Tl(0001) on LiCl(110) (rock salt structure) by ML-r2SCAN+rVV10 with HSE06 band edges -> Schottky barrier to the conduction band 3.47 eV
SrSi [Immm] by ML-r2SCAN meta-GGA -> resistivity ρ at 300 K 47 μΩ·cm
MnCo3Ge2 [P-3m1] by ML-r2SCAN, quasi-harmonic to first order -> αV/3 at room temperature (r2SCAN) 12.5 10⁻⁶/K
K2RaMnO4 [P21/m] by ML-r2SCAN+U and HSE06 -> low-frequency dielectric constant 11.7